Rough figures, taken from calculations and perturbed at random

Calculations on a pair made of the hydrogen interstitial and a carbon atom occupying an oxygen lattice site in ferroelectric orthorhombic HfO₂ with approximate HSE06 (remark: C_O–H_i(+5) may not be converged; the host may rearrange around C_O(+4)) yield a binding energy (> 0 is attractive) for (C_{O}–Hᵢ) (q = +5) from C_{O} (q = +4) + Hᵢ (q = +1) of -0.19 eV.
Calculations on a pair made of a sulfur atom occupying a nitrogen lattice site and an oxygen atom occupying a nitrogen lattice site in wurtzite AlN (No. 186) with approximate HSE06 yield a binding energy (> 0 is attractive) for Fermi energy at the conduction band edge of 0.83 eV.